Estimates, from a fitted model

Columns: ML-estimated ΔH_f [eV per atom]; ML-estimated point of fusion [K]
NbP1.4Mn0.6 (space group P6_3/mmc, No. 194): -0.90 1922
PtNa2Cl6: -1.29 666
O0.1Mn1.9N0.914: -0.47 1560
VH4ClO4: -1.36 499
V4Ca3O13: -2.80 1356
In4Br2O5: -1.72 1542
RbCu2Sn2Cl9: -1.20 515
thallium hexafluorogermanate: -2.35 680
Au4CuFe2O10: -0.69 1157
Tb4.7La0.3Br8: -1.87 1239
Al2Zn: -0.05 853
niobium hemicarbide: -0.60 2846
Pd0.6Ir0.4Pb0.94O2: -0.92 1316
Hf6N: -0.65 2164
AlF6Sb: -3.03 725
InLuH2P4O14: -2.45 1226